Estimated by a model fitted to DFT

| Compound | Method | Remark | Result |
|---|---|---|---|
| CuAu(101)/Ti2N(110) (anti-rutile type) interface | estimated r2SCAN+rVV10 | this method has passed no lab check, and failed one on pairs that react | separation work 3.1 J/m^2 |
| cubic Mo3Ga(110) on a hexagonal AlB2(10-11) substrate | estimated r2SCAN+rVV10 | - | ideal work of separation (W_sep) 4.3 J/m^2 |
| Co(0001) on ZnF2(100) (rutile structure) | estimated r2SCAN+rVV10 | this method has passed no lab check, and failed one on pairs that react | separation work 0.62 J/m^2 |
| tetragonal Hf3Si2(110) on a hexagonal BaAg5(11-21) substrate | estimated r2SCAN+rVV10 | - | ideal work of separation (W_sep) 2.49 J/m^2 |
| cubic TiRu(100) on a tetragonal CuBSe2(101) substrate | estimated r2SCAN+rVV10 | this method failed a lab check: work of separation | ideal work of separation (W_sep) 2.85 J/m^2 |
| Pt3Sn(111)/LaGaO3(100) (orthorhombic perovskite type) interface | estimated r2SCAN+rVV10 | this method failed a lab check: a work of adhesion's change between two substrates | separation work 1.21 J/m^2 |
| monoclinic Ir4Si5(001) on a 1T-PdTe2(0001) substrate | estimated r2SCAN+rVV10 | - | ideal work of separation (W_sep) 1.45 J/m^2 |
| Fm-3m TbAs(100) on Im-3m Li(100) | estimated r2SCAN+rVV10 | - | ideal work of separation (W_sep) 1.36 J/m^2 |
| hexagonal PdTe(0001) on a D88 Ti5Si3(10-11) substrate | estimated r2SCAN+rVV10 | - | ideal work of separation (W_sep) 3.56 J/m^2 |
| hexagonal Ru(0001) on a cubic Nb3Sn(110) substrate | estimated r2SCAN+rVV10 | - | ideal work of separation (W_sep) 5.11 J/m^2 |
| hexagonal NbSi2(10-10) on a Td-WTe2(001) substrate | estimated r2SCAN+rVV10 | - | ideal work of separation (W_sep) 1.23 J/m^2 |
| rhombohedral Pd20Te7(01-12) on a tetragonal TiAl(001) substrate | estimated r2SCAN+rVV10 | - | ideal work of separation (W_sep) 4.43 J/m^2 |
| cubic V3Ge(100) on an orthorhombic Pt2Ge3(201) substrate | estimated r2SCAN+rVV10 | - | ideal work of separation (W_sep) 3.33 J/m^2 |
| P-62m TaN(11-20) on Pm-3m LaPd3(100) | estimated r2SCAN+rVV10 | - | ideal work of separation (W_sep) 2.59 J/m^2 |
| Sn(100)/ZrSi(210) (FeB type) interface | estimated r2SCAN+rVV10 | this method has passed no lab check, and failed one on pairs that react | separation work 1.64 J/m^2 |
| cubic SnF3(110) on a 2H-AgAlO2(10-10) substrate | estimated r2SCAN+rVV10 | - | ideal work of separation (W_sep) 0.75 J/m^2 |